Machine-learning estimates, not calculations

Calculations on cubic Mg<sub>2</sub>Ge(110) covered by orthorhombic ScSi(010) with surrogate r2SCAN+rVV10 (remark: this method failed a lab check: work of separation) yield a work of separation of 1.38 J/m². Calculations on cubic Ir<sub>3</sub>Ge<sub>7</sub>(110) covered by trigonal Ta<sub>2</sub>C(01-11) with surrogate r2SCAN+rVV10 yield a work of separation of 3 J/m². Calculations on Fd-3m MgCu2(111) on I4/mcm Mo5Si3(110) with surrogate r2SCAN+rVV10 yield a work of separation of 3.51 J/m². Calculations on Hf(0001) on ZrN(110) (rock salt structure) with surrogate r2SCAN+rVV10 (remark: this method has passed no lab check, and failed one on pairs that react) yield a work of separation of 3.64 J/m². Calculations on Ni(001) on HfC(110) (rock salt structure) with surrogate r2SCAN+rVV10 (remark: this method has passed no lab check, and failed one on pairs that react) yield a work of separation of 4.67 J/m². With surrogate r2SCAN+rVV10, we obtain for Ta(110) on top of MgF<sub>2</sub>(101) (rutile type) (remark: this method failed a lab check: a work of adhesion's change between two substrates) a work of separation of 0.94 J/m². Calculations on rock-salt NaI(100) covered by α-Ti<sub>3</sub>SiC<sub>2</sub>(10-12) with surrogate r2SCAN+rVV10 (remark: this method failed a lab check: work of separation) yield a work of separation of 0.45 J/m². Calculations on cubic GaN(110) covered by hexagonal Dy(10-11) with surrogate r2SCAN+rVV10 (remark: this method failed a lab check: work of separation) yield a work of separation of 3.03 J/m². With surrogate r2SCAN+rVV10, we obtain for cubic InSb(110) covered by cubic LaNi<sub>2</sub>(111) (remark: this method failed a lab check: work of separation) a work of separation of 1.82 J/m². Calculations on tetragonal NbPd<sub>3</sub>(101) covered by rhombohedral SrSn<sub>2</sub>As<sub>2</sub>(0001) with surrogate r2SCAN+rVV10 yield a work of separation of 2.44 J/m². Calculations on rhombohedral PdCoO<sub>2</sub>(0001) covered by cubic HfRu(111) with surrogate r2SCAN+rVV10 yield a work of separation of 4.89 J/m². With surrogate r2SCAN+rVV10, we obtain for trigonal Ta<sub>2</sub>C(0001) covered by hexagonal HfB<sub>2</sub>(10-11) a work of separation of 4.85 J/m².